Estimates from a network trained on simulations (not simulated directly).

We ran ML-r²SCAN on La2PdFe7 (space group I41md) and found that its elastic constant (C66) is 33 GPa.
When cubic Mg2CuW (space group Fm-3m, cubic) is calculated with ML-r²SCAN, the longitudinal sound speed is 4.8 km/s.
When triclinic Lu2Mn(SO4)2(TeO3)2 (space group P-1, triclinic) is calculated with ML-r2SCAN+U, the hole density of states mass is 11 m_e.
We ran ML-r2SCAN+rVV10 on orthorhombic In3Cu2Sb3 (space group Cmcm, orthorhombic) and found that its volume is 24 Å³/atom.
When HfMoFe4 (space group F-43m) is calculated with ML-r²SCAN, the permittivity at 633 nm (ε2) is 32.
We ran ML-r²SCAN on monoclinic FrRbTl2F4 (space group P2/m, monoclinic) and found that its distance to the next conduction band is 0.8 eV.
We ran ML-r²SCAN on hexagonal Co20Ni24IrPt3 (space group P63mc, hexagonal) and found that its spin polarisation at Fermi level is -67 %.
We ran ML-r2SCAN+U and HSE06 on Ba3SrGa2Bi2O10 (space group P2) and found that its largest harvesting figure is 1.6 GPa.